| formula | space group | case | method | remark | result |
|---|---|---|---|---|---|
| amorphous Ga42Te25Ge33 | - | - | ML-HSE06 hybrid DFT | a learned potential made the glass | estimated band gap excluding tail states 1.66 eV |
| Sr3CaCoO6 | R-3c | - | ML-HSE06, on the structure from r2SCAN+U | - | high-frequency dielectric constant ε∞ 4.30 |
| ZnTi3Ca2Te3O18 | P21, no. 4 | - | ML-r2SCAN meta-GGA | - | ε(0) 21.2 |
| Ti9GaSc2N12 | P-3m1, no. 164 | - | ML-r2SCAN meta-GGA | - | compression modulus 267 GPa |
| GaCr4Ca2Si3 | P-4m2, no. 115 | - | ML-r2SCAN meta-GGA | - | shear modulus of elasticity 50 GPa |
| GaAsSb (Sb fraction 0.9375)/In0.5625Al0.4375As0.25P0.75 heterojunction, (110) orientation, at the in-plane lattice constant of InAs | - | - | ML-HSE06 + SOC | this method failed a lab check | valence band offset ΔEv (positive if lower in the second layer) 0.87 eV |
| Re3Fe on amorphous HfO2 | - | - | ML-r2SCAN meta-GGA | a learned potential made the glass | unrelaxed W_sep 2.75 J m⁻² |
| O-terminated diamond(001) contacted by La3In | - | - | ML-r2SCAN with HSE06 band edges | this method failed a lab check | electron barrier height 4.07 eV |
| amorphous Si0.86Y0.08Ti0.06O1.817N0.096 | - | - | ML-HSE06 hybrid DFT | a learned potential made the glass | estimated E_gap (incl. tail states) 4.29 eV |
| Sn2Pd6Cr | I4mm, no. 107 | - | ML-r2SCAN meta-GGA | - | compression modulus 150 GPa |
| Cu2Ni2O5 | P-1 | - | ML-r2SCAN meta-GGA | - | shear modulus of elasticity 60 GPa |
| NaBeP | R3m | (0001) surface | ML-r2SCAN meta-GGA | - | specific surface energy 0.65 J m⁻² |
| Hg3Se2S | C2, no. 5 | (011) facet | ML-r2SCAN+rVV10 | - | specific surface energy 0.36 J m⁻² |
| β-(Al0.625Ga0.375)2O3/β-Al1.25In0.25Ga0.5O3 heterojunction, (−201) orientation, at the in-plane lattice constant of β-In0.25Ga1.75O3 | - | - | an ML model of a dielectric-dependent hybrid + SOC | this method failed a lab check | conduction band offset ΔEc (positive if lower in the first layer) -0.20 eV |
| W | Pm-3n | dilute Po solute | ML-r2SCAN meta-GGA | - | enthalpy of solution from the pure element 4.16 eV |
| Al4Re4W | I4/mmm, no. 139 | - | ML-DFT (PBEsol) | - | electrical resistivity at 300 K 32.8 μΩ cm |
| amorphous Sb23S45Se32 | - | - | ML-r2SCAN+rVV10 | a learned potential made the glass | E_form -0.03 eV/atom |
| Tb2C2Te | C2/c, no. 15 | - | ML-r2SCAN meta-GGA | - | shear modulus of elasticity 37.7 GPa |
| amorphous 45.7SiO2-40PbO-14.3Ta2O5 (mol%) | - | - | ML-r2SCAN+rVV10 | a learned potential made the glass | E_form -2.59 eV/atom |
| Ga2AsP | P-4m2 | Si on As's site | ML-r2SCAN with HSE06 band edges | further charges may be stable | ε(0/-) − Ev 0.05 eV |
| KTa0.5Sb0.5O3/K0.5Ag0.5TaO3 heterojunction, (001) orientation, at the in-plane lattice constant of SrZr0.25Ti0.75O3 | - | - | an ML model of a dielectric-dependent hybrid + SOC | this method failed a lab check | valence band offset ΔEv (positive if lower in the second layer) -0.74 eV |
| GaSc2CuS4 | P2/m, no. 10 | - | ML-r2SCAN+rVV10 | - | shear modulus of elasticity 38.6 GPa |
| amorphous Hf66Zr22Fe12 oxide | - | - | ML-r2SCAN+rVV10 | a learned potential made the glass | E_form -3.57 eV/atom |
| MoTi2 | I4/mmm, no. 139 | (103) facet | ML-r2SCAN meta-GGA | - | vacuum work function 4.49 eV |